ML-r²SCAN+U gives Cs1 Mo1 O7 Tc1 (space group Pmn2₁) a vibrational contribution to the free energy at 298 K of 25 meV atom⁻¹.
ML-DFT-r2SCAN gives HfZn2Ga (space group R-3m) a vibrational contribution to the free energy at 298 K of -33 meV atom⁻¹.
ML-DFT-r2SCAN gives Cs3 Mg2 O6 Pt1 (space group C2/m) a vibrational contribution to the free energy at 298 K of 11 meV atom⁻¹.
ML-r²SCAN+U gives Cr3 Hg2 O8 (space group P1̄) a vibrational contribution to the free energy at 298 K of 34 meV atom⁻¹.
ML-r²SCAN+rVV10 predicts that ordered Sr₀.₇₅Ca₀.₂₅Se (space group P4/mmm) has a vibrational contribution to the free energy at 298 K of -41 meV atom⁻¹.
ML-DFT-r2SCAN predicts that S1 Se8 Sn1 Ti2 V2 (space group P3̄1c) has a vibrational contribution to the free energy at 298 K of -26 meV atom⁻¹.
ML-r²SCAN+rVV10 predicts that Rb2CuP (space group Pnma) has a vibrational contribution to the free energy at 298 K of -57 meV atom⁻¹.
ML-r²SCAN+rVV10 gives Cs1 Er1 Se2 (space group R3̄m) a vibrational contribution to the free energy at 298 K of -57 meV atom⁻¹.
ML-DFT-r2SCAN gives LiEu2(GeN2)I3 (space group P3) a vibrational contribution to the free energy at 298 K of -29 meV atom⁻¹.
ML-DFT-r2SCAN gives As1 K1 Mg1 O4 (space group P6₃) a vibrational contribution to the free energy at 298 K of 34 meV atom⁻¹.
ML-DFT-r2SCAN gives glaserite-type Cs₃NaMo₂O₈ a vibrational contribution to the free energy at 298 K of -4 meV atom⁻¹.
ML-DFT-r2SCAN predicts that Hf2 N1 Ni1 (space group P4/mmm) has a vibrational contribution to the free energy at 298 K of -5 meV atom⁻¹.
ML-DFT-r2SCAN gives Na4 O4 Ru1 (space group P1̄) a vibrational contribution to the free energy at 298 K of 22 meV atom⁻¹.
ML-DFT-r2SCAN predicts that Ga5 La6 Mg3 Pt4 (space group I4mm) has a vibrational contribution to the free energy at 298 K of -50 meV atom⁻¹.
ML-DFT-r2SCAN gives BaZn2F6 (space group P-31m) a vibrational contribution to the free energy at 298 K of -4 meV atom⁻¹.
ML-DFT-r2SCAN predicts that N1 Zn6 (space group R3̄m) has a vibrational contribution to the free energy at 298 K of -25 meV atom⁻¹.
ML-r²SCAN+rVV10 gives Cd1 Se3 Zn2 (space group Cc) a vibrational contribution to the free energy at 298 K of -38 meV atom⁻¹.
ML-DFT-r2SCAN predicts that As1 O6 Pt1 Sr1 (space group P1̄) has a vibrational contribution to the free energy at 298 K of 43 meV atom⁻¹.
ML-r²SCAN+U gives Cr1 Nb1 O5 (space group C2/c) a vibrational contribution to the free energy at 298 K of 48 meV atom⁻¹.
ML-DFT-r2SCAN predicts that Er1 Rh1 Sb1 (space group F4̄3m) has a vibrational contribution to the free energy at 298 K of -44 meV atom⁻¹.
ML-DFT-r2SCAN gives K1 N7 P4 (space group C2/c) a vibrational contribution to the free energy at 298 K of 94 meV atom⁻¹.
ML-DFT-r2SCAN predicts that As1 P1 Rh1 Si1 (space group P2₁) has a vibrational contribution to the free energy at 298 K of 15 meV atom⁻¹.
ML-DFT-r2SCAN predicts that Ga3 Hf1 Y1 (space group Cmcm) has a vibrational contribution to the free energy at 298 K of -31 meV atom⁻¹.
ML-DFT-r2SCAN predicts that Al1 Cu1 O3 (space group Pbcm) has a vibrational contribution to the free energy at 298 K of 65 meV atom⁻¹.
ML-DFT-r2SCAN gives Al2 Pd1 Pt2 (space group P1) a vibrational contribution to the free energy at 298 K of -19 meV atom⁻¹.
ML-DFT-r2SCAN gives AcCuO3 (space group R-3c) a vibrational contribution to the free energy at 298 K of 19 meV atom⁻¹.
ML-r²SCAN+U predicts that Co4 Mn1 Nb4 O22 Ra6 (space group P3̄m1) has a vibrational contribution to the free energy at 298 K of 20 meV atom⁻¹.
ML-DFT-r2SCAN predicts that As4 Ca1 In2 Sr2 (space group C2/m) has a vibrational contribution to the free energy at 298 K of -46 meV atom⁻¹.
ML-DFT-r2SCAN predicts that Au3 F12 P1 (space group P1̄) has a vibrational contribution to the free energy at 298 K of 17 meV atom⁻¹.
ML-DFT-r2SCAN gives CuAlCSe4 (space group I-4) a vibrational contribution to the free energy at 298 K of -6 meV atom⁻¹.
ML-r²SCAN+U predicts that PdO₂ (palladium dioxide) (space group Fd3̄m) has a vibrational contribution to the free energy at 298 K of 61 meV atom⁻¹.
ML-r²SCAN+U gives Cd1 Ge2 Mn1 O6 (space group C2/c) a vibrational contribution to the free energy at 298 K of 38 meV atom⁻¹.